Predictions of a model fitted to DFT for materials that may not exist (not first-principles results):

an ML model of a dielectric-dependent hybrid + SOC predicts that the interface of LaScO3 with PbSnO3 grown on KTa0.75Nb0.25O3(001) (remark: this method failed a lab check) has a ΔEc (PbSnO3 relative to LaScO3) of -2.6 eV.
an ML model of a dielectric-dependent hybrid + SOC gives the interface of SrSnO3 with LaScO3 grown on SrTiO3(001) (remark: this method failed a lab check) a ΔEc (LaScO3 relative to SrSnO3) of 2.4 eV.
an ML model of a dielectric-dependent hybrid + SOC predicts that the interface of β-Ga0.5Al1.5O3 with β-Al0.75In0.5Ga0.75O3 grown on β-Ga2O3(010) (remark: this method failed a lab check) has a ΔEc (β-Al0.75In0.5Ga0.75O3 relative to β-Al1.5Ga0.5O3) of -1.5 eV.
an ML model of a dielectric-dependent hybrid + SOC predicts that the interface of NaTaO3 with SrTiO3 grown on LaAl0.75Y0.25O3(001) (remark: this method failed a lab check) has a ΔEc (SrTiO3 relative to NaTaO3) of -0.3 eV.
an ML model of a dielectric-dependent hybrid + SOC predicts that the interface of NaTaO3 with Ba0.5Sr0.5Sn0.5Ti0.5O3 grown on PbSnO3(001) (remark: this method failed a lab check) has a ΔEc (Ba0.5Sr0.5Sn0.5Ti0.5O3 relative to NaTaO3) of 0.8 eV.
an ML model of a dielectric-dependent hybrid + SOC gives the interface of SrGeO3 with Pb0.5Ba0.5TiO3 grown on PrScO3(001) (remark: this method failed a lab check) a ΔEc (Ba0.5Pb0.5TiO3 relative to SrGeO3) of 1.1 eV.
an ML model of a dielectric-dependent hybrid + SOC predicts that the interface of KTaTe3 with Ba0.5Sr0.5Sn0.5Ti0.5O3 grown on KTaO3(001) (remark: this method failed a lab check) has a ΔEc (Ba0.5Sr0.5Sn0.5Ti0.5O3 relative to KTaTe3) of 1.4 eV.
an ML model of a dielectric-dependent hybrid + SOC predicts that β-AlGaO3/β-In0.25Ga1.75O3 on β-Al1.25In0.25Ga0.5O3(−201) (remark: this method failed a lab check) has a ΔEc (β-In0.25Ga1.75O3 relative to β-AlGaO3) of -0.9 eV.
an ML model of a dielectric-dependent hybrid + SOC gives the interface of PbGe0.75Ti0.25O3 with LaGaO3 grown on GdScO3(001) (remark: this method failed a lab check) a ΔEc (LaGaO3 relative to PbTi0.25Ge0.75O3) of 2.1 eV.
an ML model of a dielectric-dependent hybrid + SOC gives the interface of Ag0.5K0.5NbO3 with KNbO3 grown on Sr0.5Pb0.5TiO3(001) (remark: this method failed a lab check) a ΔEc (KNbO3 relative to K0.5Ag0.5NbO3) of -0.1 eV.
an ML model of a dielectric-dependent hybrid + SOC predicts that the interface of AgNb0.25Ta0.75O3 with NaSb0.5Ta0.5O3 grown on PbSn0.75Ti0.25O3(001) (remark: this method failed a lab check) has a ΔEc (NaTa0.5Sb0.5O3 relative to AgTa0.75Nb0.25O3) of 0.7 eV.
an ML model of a dielectric-dependent hybrid + SOC gives the interface of SrHfO3 with Ba0.5Pb0.5Hf0.5Ti0.5O3 grown on BaSn0.5Ti0.5O3(001) (remark: this method failed a lab check) a ΔEc (Ba0.5Pb0.5Hf0.5Ti0.5O3 relative to SrHfO3) of -1.7 eV.